Surrogate-model predictions

With estimated r2SCAN+rVV10, we obtain for P3̄m1 SiTe₂ (101̄0) on a Fm3̄m Cu (111) substrate a work of separation W_sep of 1.3 J/m^2.
With estimated r2SCAN+rVV10, we obtain for P63mc Ru7B3(0001) on P-6m2 WN(0001) a work of separation W_sep of 6.7 J/m^2.
With estimated r2SCAN+rVV10, we obtain for Ir(001) on W2C(111) (ζ-Fe2N structure) (remark: this method has passed no lab check, and failed one on pairs that react) a work of separation W_sep of 4.8 J/m^2.
Calculations on Pbca ZnAs (010) on a P3₂21 SiO₂ (101̄0) substrate with estimated r2SCAN+rVV10 yield a work of separation W_sep of 1.6 J/m^2.
With estimated r2SCAN+rVV10, we obtain for I4/mmm TiAl₃ (001) on a Fm3̄m SnTe (110) substrate (remark: this method failed a lab check: work of separation) a work of separation W_sep of 1.5 J/m^2.
Calculations on Im3̄m Na (110) on a P4₂/mnm RuIn₃ (101) substrate with estimated r2SCAN+rVV10 (remark: this method failed a lab check: work of separation) yield a work of separation W_sep of 1.3 J/m^2.
Calculations on P3̄m1 Mg₃Sb₂ (101̄1) on a Fm3̄m KCl (100) substrate with estimated r2SCAN+rVV10 yield a work of separation W_sep of 0.4 J/m^2.
Calculations on Pm-3m AuZn(100) on R32 Ni3S2(10-11) with estimated r2SCAN+rVV10 yield a work of separation W_sep of 1.8 J/m^2.
Calculations on Fm3̄m LiF (100) on a Pna2₁ BiInO₃ (100) substrate with estimated r2SCAN+rVV10 yield a work of separation W_sep of 0.5 J/m^2.
With estimated r2SCAN+rVV10, we obtain for R3̄m NaTmS₂ (101̄4) on a Pnma BaH₂ (100) substrate a work of separation W_sep of 0.9 J/m^2.
Calculations on R3̄c Fe₂O₃ (011̄2) on a Fm3̄m SrO (100) substrate with estimated r2SCAN+rVV10 yield a work of separation W_sep of 2.1 J/m^2.
With estimated r2SCAN+rVV10, we obtain for Fm-3m BaO(100) on Pnma LaLuO3(100) a work of separation W_sep of 0.8 J/m^2.
Calculations on P6₃/mcm Zr₅Si₃ (0001) on a Pmmn RuB₂ (100) substrate with estimated r2SCAN+rVV10 yield a work of separation W_sep of 3.8 J/m^2.
Calculations on Pm3̄m VTc (111) on a Fd3̄m C (100) substrate with estimated r2SCAN+rVV10 (remark: this method failed a lab check: work of separation) yield a work of separation W_sep of 4.7 J/m^2.
Calculations on Fm3̄m Co₂MnAl (100) on an I4/m Ti₄O₅ (001) substrate with estimated r2SCAN+rVV10 yield a work of separation W_sep of 2.8 J/m^2.
Calculations on C2/c Ba₂ZnO₃ (001) on a Fm3̄m AgBr (100) substrate with estimated r2SCAN+rVV10 yield a work of separation W_sep of 0.9 J/m^2.